Machine-learning estimates, not calculations

| crystal | symmetry | system | functional | remark | transition level above valence band (0/-1) [eV] |
|---|---|---|---|---|---|
| monoclinic zirconium oxide | P21/c | vacant oxygen site adjacent to boron replacing zirconium (VO–BZr) | ML-DFT-HSE06 | shallow levels aren't counted | 4.32 |
| diamond cubic Si | Fd-3m | Pd on Si's site next to Pt on Si's site | ML-DFT-HSE06 | shallow levels aren't counted | 0.83 |